A fitted model's guesses for materials that may not exist (not simulated directly)

Sr₄Sb₂O₉ (space group P2₁/c) by ML-HSE => electronic permittivity 3.39
HfP₃Se₂ (space group C2/m) by ML-r²SCAN => electron effective mass 0.59 m_e
P6₃/mmc Ti(0001) on Fm3̄m NaCl(110) by ML-r2SCAN+rVV10 (remark: this method failed a lab check) => work of separation 0.86 J/m²
P42/mnm FeGa3(001) on I41/a CaWO4(001) by ML-r2SCAN+rVV10 with HSE06 band edges => valence offset (film less substrate) 4.40 eV
ErCo₃P₂ (space group Pmmn) by ML-r²SCAN => shear modulus 109 GPa
Rb2CeBi2S6 (space group P2) by ML-r2SCAN+rVV10 => formation energy -1.23 eV/atom
FePd₂As₂ (space group I4/mmm) by ML-GGA-PBEsol => bulk modulus 156 GPa
mercury monoxide (space group P3₁21), interstitial hydrogen (Hᵢ) by an ML model of the study of a defect (r2SCAN+rVV10, against HSE06's band edges) (remark: further charges may be stable) => defect's formation energy in mid-gap, under the growth that favours it 0.44 eV